Surrogate-model predictions for known or invented materials (not simulated directly)

| Formula | Functional | Remark | Φ_Bp [eV] |
|---|---|---|---|
| RhAs on GaN(000-1) | ML-r²SCAN with HSE06 band edges | this method failed a lab check | 1.8 |